# A fitted model's guesses for real and hypothetical materials (not first-principles results)

Formula & Space group & Functional & CBM effective mass [m_e] \\
\hline
monoclinic O$_6$TiY$_2$Zn & P2$_1$/c, monoclinic & ML-r²SCAN+U & 3.5 \\
orthorhombic CGa$_3$N$_3$Si & Pmn2$_1$, orthorhombic & ML-r²SCAN, without spin-orbit coupling, over all directions & 0.257 \\
orthorhombic Al$_2$TiO$_5$ (aluminum titanate) & Pnma, orthorhombic & ML-DFT-r2SCAN & 3.3 \\
monoclinic IOU & C2/m, monoclinic & ML-r²SCAN+rVV10 & 2.35 \\
MgSr2O4 & P4/ncc & ML-r²SCAN+U & 0.92 \\
monoclinic Br$_4$CdIn$_2$Sn & C2/m, monoclinic & ML-r²SCAN+rVV10 & 0.33 \\
rhombohedral AuGeP & R3m, rhombohedral & ML-DFT-r2SCAN & 0.171 \\
monoclinic FLaSe$_2$ & Pm, monoclinic & ML-r²SCAN+rVV10 & 0.40 \\
orthorhombic BaF$_5$In & Immm, orthorhombic & ML-DFT-r2SCAN & 0.60 \\
monoclinic K$_2$SiO$_3$ (potassium metasilicate) & P2$_1$/c, monoclinic & ML-DFT-r2SCAN & 0.49 \\
triclinic O$_{32}$P$_8$Rb$_8$Sc$_3$V & P-1, triclinic & ML-r²SCAN+U & 32 \\
monoclinic CsHPS$_3$ & C2/m, monoclinic & ML-DFT-r2SCAN & 0.62 \\
Zn2WO4 & Imm2 & ML-DFT-r2SCAN & 0.87 \\
monoclinic Ca$_3$Li$_2$S$_6$U & C2/m, monoclinic & ML-r²SCAN+rVV10 & 7.4 \\
hexagonal Br$_3$InO$_9$ & P6$_3$, hexagonal & ML-DFT-r2SCAN & 1.57 \\
rhombohedral BaF$_6$Re & R-3m, rhombohedral & ML-DFT-r2SCAN & 17.6 \\
monoclinic DyIN$_3$O$_{10}$Y & C2, monoclinic & ML-r²SCAN+rVV10 & 3.2 \\
GaRhV2O8 & C2/m & ML-r²SCAN+U+rVV10 & 1.83 \\
monoclinic AgBiMo$_2$O$_8$ & C2/m, monoclinic & ML-r²SCAN+rVV10 & 1.88 \\
monoclinic Rb$_2$S$_2$Se$_2$SnZr & C2/c, monoclinic & ML-r²SCAN+rVV10 & 0.70 \\
orthorhombic AgBaLaSeTe$_2$ & Cmcm, orthorhombic & ML-r²SCAN+rVV10 & 0.59 \\
V2O4(OH) & C2/m & ML-r²SCAN+U & 2.41 \\
MgCdZr2O6 & P1 & ML-DFT-r2SCAN & 0.69 \\
C12H8Cl3NO2S & P-1 & ML-HSE06 with spin-orbit coupling where it matters, over all directions & 6.1 \\